Values estimated by a neural network (not simulated directly)

With ML-HSE, we obtain for non-crystalline Si–Mg–O (28.3 at.% Si, 7.5 at.% Mg and 64.2 at.% O) (remark: a learned potential made the glass) a predicted energy gap including band tails of 5.65 eV.